Calculated results with some random noise added

According to approximate HSE06 hybrid DFT, the Zn_Al-C_Al associate in alpha-alumina [R-3c] (remark: C_Al–Zn_Al(-3) has rearranged away from the named sites; the host may rearrange around C_Al–Zn_Al(-3); C_Al–Zn_Al(-6) has rearranged away from the named sites; the host may rearrange around C_Al–Zn_Al(-6); C_Al–Zn_Al(-6) may not be converged) has a transition level above valence band (-3/-6) of 7.29 eV.